Approximate values from a learned model for real and hypothetical materials (not first-principles results):

Calculations on the K$_{0.5}$Ag$_{0.5}$SbO$_{3}$/KTa$_{0.5}$Nb$_{0.5}$O$_{3}$ interface on SrZr$_{0.75}$Sn$_{0.25}$O$_{3}$(001) with an ML model of a dielectric-dependent hybrid+SOC (remark: this method failed a lab check) yield a ΔE$_{c}$ (second layer relative to the first layer) of 1.65 eV.
Calculations on La0.5Bi0.5Al0.25Sc0.75O3/BaTiO3 on LaAl0.75Y0.25O3(001) with an ML model of a dielectric-dependent hybrid+SOC (remark: this method failed a lab check) yield a ΔE$_{c}$ (second layer relative to the first layer) of -1.25 eV.
Calculations on the La$_{0.5}$Y$_{0.5}$InO$_{3}$/PbSnO$_{3}$ interface on KTaO$_{3}$(001) with an ML model of a dielectric-dependent hybrid+SOC (remark: this method failed a lab check) yield a ΔE$_{c}$ (second layer relative to the first layer) of -1.34 eV.
Calculations on SrZr0.5Ti0.5O3/Ba0.5Ca0.5Zr0.25Hf0.75O3 on LaScO3(001) with an ML model of a dielectric-dependent hybrid+SOC (remark: this method failed a lab check) yield a ΔE$_{c}$ (second layer relative to the first layer) of 1.02 eV.
Calculations on the NaTaO$_{3}$/Ba$_{0.5}$Pb$_{0.5}$Zr$_{0.75}$Ge$_{0.25}$O$_{3}$ interface on AgNbO$_{3}$(001) with an ML model of a dielectric-dependent hybrid+SOC (remark: this method failed a lab check) yield a ΔE$_{c}$ (second layer relative to the first layer) of 0.80 eV.
Calculations on KTa0.75Nb0.25O3/Ba0.5Pb0.5Sn0.25Ti0.75O3 on GdScO3(001) with an ML model of a dielectric-dependent hybrid+SOC (remark: this method failed a lab check) yield a ΔE$_{c}$ (second layer relative to the first layer) of 0.02 eV.
With an ML model of a dielectric-dependent hybrid+SOC, we obtain for the LaAl$_{0.5}$Sc$_{0.5}$O$_{3}$/LaScO$_{3}$ interface on SrTiO$_{3}$(001) (remark: this method failed a lab check) a ΔE$_{c}$ (second layer relative to the first layer) of -0.13 eV.
Calculations on the β-Al$_{0.5}$Ga$_{1.5}$O$_{3}$/β-Al$_{0.5}$In$_{0.5}$GaO$_{3}$ interface on β-Al$_{1.25}$In$_{0.25}$Ga$_{0.5}$O$_{3}$(010) with an ML model of a dielectric-dependent hybrid+SOC (remark: this method failed a lab check) yield a ΔE$_{c}$ (second layer relative to the first layer) of -0.65 eV.
Calculations on the Ba$_{0.5}$Sr$_{0.5}$TiO$_{3}$/Sr$_{0.5}$Ca$_{0.5}$ZrO$_{3}$ interface on BiScO$_{3}$(001) with an ML model of a dielectric-dependent hybrid+SOC (remark: this method failed a lab check) yield a ΔE$_{c}$ (second layer relative to the first layer) of 1.87 eV.
Calculations on the β-Al$_{0.25}$In$_{0.25}$Ga$_{1.5}$O$_{3}$/β-AlGaO$_{3}$ interface on β-Al$_{0.5}$In$_{0.25}$Ga$_{1.25}$O$_{3}$(010) with an ML model of a dielectric-dependent hybrid+SOC (remark: this method failed a lab check) yield a ΔE$_{c}$ (second layer relative to the first layer) of 1.06 eV.
Calculations on the La$_{0.5}$Y$_{0.5}$Al$_{0.5}$Sc$_{0.5}$O$_{3}$/PbSnO$_{3}$ interface on NdGaO$_{3}$(001) with an ML model of a dielectric-dependent hybrid+SOC (remark: this method failed a lab check) yield a ΔE$_{c}$ (second layer relative to the first layer) of -2.81 eV.
Calculations on KNbO3/Sr0.5Pb0.5Zr0.5Hf0.5O3 on KTa0.25Sb0.75O3(001) with an ML model of a dielectric-dependent hybrid+SOC (remark: this method failed a lab check) yield a ΔE$_{c}$ (second layer relative to the first layer) of 2.02 eV.
Calculations on the Ba$_{0.5}$Sr$_{0.5}$ZrO$_{3}$/La$_{0.5}$Y$_{0.5}$ScO$_{3}$ interface on LaInO$_{3}$(001) with an ML model of a dielectric-dependent hybrid+SOC (remark: this method failed a lab check) yield a ΔE$_{c}$ (second layer relative to the first layer) of 1.03 eV.
Calculations on La0.5Bi0.5AlO3/LaGaO3 on LaAlO3(001) with an ML model of a dielectric-dependent hybrid+SOC (remark: this method failed a lab check) yield a ΔE$_{c}$ (second layer relative to the first layer) of 1.04 eV.
Calculations on K0.5Ag0.5NbO3/SrHf0.25Ti0.75O3 on PrScO3(001) with an ML model of a dielectric-dependent hybrid+SOC (remark: this method failed a lab check) yield a ΔE$_{c}$ (second layer relative to the first layer) of 0.61 eV.
With an ML model of a dielectric-dependent hybrid+SOC, we obtain for the Ba$_{0.5}$Sr$_{0.5}$HfO$_{3}$/BaSnO$_{3}$ interface on PrScO$_{3}$(001) (remark: this method failed a lab check) a ΔE$_{c}$ (second layer relative to the first layer) of -2.68 eV.
With an ML model of a dielectric-dependent hybrid+SOC, we obtain for β-AlGaO3/β-Al1.5In0.25Ga0.25O3 on β-Al0.5Ga1.5O3(−201) (remark: this method failed a lab check) a ΔE$_{c}$ (second layer relative to the first layer) of 0.16 eV.
With an ML model of a dielectric-dependent hybrid+SOC, we obtain for the BiGaO$_{3}$/PbTiO$_{3}$ interface on KTaO$_{3}$(001) (remark: this method failed a lab check) a ΔE$_{c}$ (second layer relative to the first layer) of -0.38 eV.
With an ML model of a dielectric-dependent hybrid+SOC, we obtain for the β-Al$_{1.5}$Ga$_{0.5}$O$_{3}$/β-In$_{0.25}$Ga$_{1.75}$O$_{3}$ interface on β-Al$_{2}$O$_{3}$(−201) (remark: this method failed a lab check) a ΔE$_{c}$ (second layer relative to the first layer) of -1.48 eV.
Calculations on the β-Al$_{0.75}$Ga$_{1.25}$O$_{3}$/β-Al$_{0.75}$In$_{0.25}$GaO$_{3}$ interface on β-Al$_{1.5}$Ga$_{0.5}$O$_{3}$(−201) with an ML model of a dielectric-dependent hybrid+SOC (remark: this method failed a lab check) yield a ΔE$_{c}$ (second layer relative to the first layer) of -0.16 eV.
With an ML model of a dielectric-dependent hybrid+SOC, we obtain for the KTaO$_{3}$/PbSnO$_{3}$ interface on BaSnO$_{3}$(001) (remark: this method failed a lab check) a ΔE$_{c}$ (second layer relative to the first layer) of -0.13 eV.
Calculations on the YScO$_{3}$/BiGa$_{0.5}$Y$_{0.5}$O$_{3}$ interface on NdScO$_{3}$(001) with an ML model of a dielectric-dependent hybrid+SOC (remark: this method failed a lab check) yield a ΔE$_{c}$ (second layer relative to the first layer) of -2.09 eV.
With an ML model of a dielectric-dependent hybrid+SOC, we obtain for the LaScO$_{3}$/LaAl$_{0.5}$Sc$_{0.5}$O$_{3}$ interface on SrZr$_{0.5}$Ti$_{0.5}$O$_{3}$(001) (remark: this method failed a lab check) a ΔE$_{c}$ (second layer relative to the first layer) of 0.05 eV.
Calculations on PbTiO3/AgNbO3 on CaZrO3(001) with an ML model of a dielectric-dependent hybrid+SOC (remark: this method failed a lab check) yield a ΔE$_{c}$ (second layer relative to the first layer) of -0.42 eV.